Estimates, from a fitted model

Columns: ML-estimated room-temperature resistivity [μΩ·cm]; ML-estimated volume modulus [gigapascals]
Na4Ge23 | 90 58
Co0.3Pt1.7 | 18 264
LaNi8.8Si4.2 | 100 163
TaAu2 (P6422, #181) | 33 197
BaCoNiAs2 | 63 68
GdRh3B0.4Si0.6 | 100 175
NdSi12Ni4 | 58 137
Mn4B2SbRh | 200 129
Zr4AlN3 (P63/mmc, #194) | 120 195
I2PbPt2 (P42/mnm, #136) | 76 41.6
NdAl0.46Si1.54 | 62 85
SrSi3 | 90 60
Sr3Rh3.68Ir0.32Sn13 | 130 75
RbRhBi | 90 23.6
SrBi2 | 73 40.4
RuZn | 18 186
Li(OsO3)2 | 200 169
Sn0.5In0.5 | 16 42.2
Cr0.9Rh0.1O2 | 310 220
CeNi3Ge | 100 113
Ga2Pd | 15 112
BAu3 | 27 149
V2SiPd | 100 189
Al2FeF | 200 116